Estimated by a model fitted to DFT

ferroelectric orthorhombic HfO2, Ni on Hf's site next to interstitial Ni
functional: surrogate HSE06
remark: shallow levels aren't counted
-1/-2 thermodynamic level (from VBM): 3.66 eV